# Machine-learning estimates for real and hypothetical materials (not simulated directly)

ML-DFT-r2SCAN run on Sr2ZnAl7 in P-4m2 finished: shear modulus G = 37.4 GPa
ML-HSE06+SOC run on junction between InGaSb (In content 6.25%) and In0.25Al0.375Ga0.375As0.25Sb0.75, strained to GaSb (001) (remark: this method failed a lab check) finished: valence-band offset (In0.0625Ga0.9375Sb minus In0.25Al0.375Ga0.375As0.25Sb0.75) = 0.28 eV
ML-DFT-HSE06 run on Li3MgNiO2F3 in P2/m, K replacing O (remark: further charges may be stable) finished: (0/-) defect level above the top of the valence band = 3.19 eV
ML-r2SCAN+U run on BaBiMg3CoO7 in Cmc21 finished: electron band mass = 29 mₑ
ML-r2SCAN+rVV10 run on a-(ZnO)0.42(SnO2)0.37(SiO2)0.21 (remark: a learned potential made the glass) finished: formation energy = -1.97 eV/atom
ML-DFT-r2SCAN run on HfTi2C2As(110) in P4mm finished: vacuum work function = 4.08 eV
ML-DFT-r2SCAN run on Fe2Rh2Pt5 in Fmmm finished: plasma energy = 4.63 eV
ML-DFT-HSE06 run on molybdenum dioxydichloride in R3m finished: predicted band gap = 3.37 eV
ML-r2SCAN+rVV10 with HSE06 band edges run on α-BiNbO4(010)/cubic Si(100) interface finished: valence-band offset (BiNbO4 minus Si) = -2.58 eV
ML-r2SCAN+rVV10 run on film of tetragonal SnO(001) on tetragonal SnO2(100) (remark: this method failed a lab check) finished: W_sep = 0.63 J/m^2
ML-r2SCAN+rVV10 run on Ba3Sc2P4 in P63/m finished: average lattice thermal conductivity κL at 300 K without isotope scattering (Boltzmann transport equation, r2SCAN) = 1.82 W/(m K)
ML-HSE06+SOC run on In0.875Al0.125As/AlP on GaSb(001) (remark: this method failed a lab check) finished: conduction-band offset (AlP minus In0.875Al0.125As) = 0.32 eV
ML-DFT-r2SCAN run on LuB2–InGaP2(001) interface finished: interfacial energy σ = 0.47 J/m^2
ML-r2SCAN+U run on CdNiSi2O6 in C2/c, Cd and Ni on each other's sites, charge: 0 finished: energy required to interchange two atoms on nearby lattice sites = 0.48 eV
ML-DFT-r2SCAN run on LaMg2Si2(10-11) in P-3m1 finished: vacuum work function = 3.15 eV
ML-r2SCAN+rVV10 run on a-(SiO2)0.586(Al2O3)0.149(CaO)0.264 (remark: a learned potential made the glass) finished: formation energy = -3.15 eV/atom
ML-r2SCAN+rVV10 with HSE06 band edges run on Fm-3m LiF(100) on Pnma CaTiO3(001) finished: valence-band offset (LiF minus CaTiO3) = -2.67 eV
ML-r2SCAN+rVV10 run on a-Ge17As42Sb10Se31 (at.%) (remark: a learned potential made the glass) finished: E = 25.7 GPa
ML-r2SCAN+rVV10 run on amorphous Al43Hf20Ca19Si18 oxide (remark: a learned potential made the glass) finished: density (d) = 4.34 g/cm³
ML-r2SCAN+rVV10 run on SrZnGa2S5(210) in Pca2_1 finished: surface energy per unit area = 0.65 J/m^2
an ML model of a dielectric-dependent hybrid+SOC run on junction between β-(Al0.75In0.25)2O3 and β-Al1.25In0.5Ga0.25O3, strained to β-Al1.5In0.5O3 (001) (remark: this method failed a lab check) finished: valence-band offset (β-Al1.5In0.5O3 minus β-Al1.25In0.5Ga0.25O3) = -0.16 eV
ML-DFT-r2SCAN run on Zr9PbO20 in C2/m (remark: without LO-TO splitting) finished: highest optical phonon frequency at Γ = 740 cm-1
ML-r2SCAN+rVV10 run on BaCu2Te2Se6 in P-1 finished: hole mass = 0.78 mₑ
ML-r2SCAN+rVV10 run on Cs4V2Se2S5 in P4/mbm, at 300 K finished: lattice thermal conductivity κl in the absence of isotopic disorder = 0.49 W/(m K)
an ML model of a learned potential run on a-Si0.92Ta0.08O1.69N0.23 finished: mass per unit volume = 2.77 g/cm³
ML-r2SCAN with HSE06 band edges run on CaTc2PdF12 in Cmmm, F self-interstitial, in the growth that favours it most (remark: further charges may be stable) finished: defect formation enthalpy with the Fermi energy at midgap = 0.93 eV
ML-r2SCAN+U run on SrLa8CoSi6O26 in P1 finished: hole mass = 18.9 mₑ
ML-r2SCAN+rVV10 run on SrMgSn3Te4Se in P2_1/m finished: average lattice thermal conductivity κL at 300 K without isotope scattering (Boltzmann transport equation, r2SCAN) = 0.65 W/(m K)
ML-r2SCAN+rVV10 with HSE06 band edges run on Pnma LaYO3(110) on P43212 ZnP2(001), fit 2 finished: valence-band offset (LaYO3 minus ZnP2) = -1.94 eV
ML-r2SCAN with HSE06's shift run on a-Si37Te17Se46 (at.%) (remark: a learned potential made the glass; this method failed a lab check) finished: predicted Tauc bandgap Eg = 1.98 eV
ML-r2SCAN+rVV10 with HSE06 band edges run on cubic TlBr(110)/cubic CuI(110) interface finished: valence-band offset (TlBr minus CuI) = -1.17 eV
ML-HSE06 on a learned potential's paths run on KGaSb4 in Pnma, V_K migration, ion charge: 2, path: the easiest finished: migration energy = 0.83 eV